compound  symmetry  system  functional  remark  result
LiCuMgSe2  P3m1  -  ML-r2SCAN  -  r2SCAN electronic dielectric constant 6.65
K₂UO₄ (potassium monouranate)  I4/mmm  Co-on-U substitution (Co_U), at the defect's most favorable μ limit  ML-r²SCAN with HSE06 band edges  further charges may be stable  formation energy with the Fermi level at midgap 2.52 eV
tetragonal MoSi₂(001) grown on cubic ScRh₃(100)  -  -  ML-r²SCAN+rVV10  this method failed a lab check  ideal work of separation (W_sep) 5.45 J/m^2
glassy C-H-B-N (24 at.% H, 20 at.% B and 18 at.% N, balance C, 3.254 g/cm3)  -  -  ML-r²SCAN+rVV10  a learned potential made the glass  Young's modulus E 601 GPa
Ca₂Sn₃O₈  C2/m  (311̄) slab, from the bulk band edges  ML-r2SCAN  -  E_vac − E_VBM 7.12 eV
Sb₂YSeO₈  Cmmm  -  ML-r2SCAN  -  shear modulus 66 GPa
amorphous N50Si22H23O5 at 2.335 g/cm³  -  -  ML-r²SCAN+rVV10  a learned potential made the glass  Young's modulus E 133 GPa
Mg4UON4  I4/m  -  ML-r2SCAN  -  predicted band gap E_g 1.63 eV